Machine-learning estimates, not calculations

When As migration by the vacancy mechanism in C (space group Fd-3m) (diamond-cubic, on C's site, paired with a vacancy of C, charge 0) is calculated with ML-predicted DFT-HSE06, the migration barrier is 8.55 eV.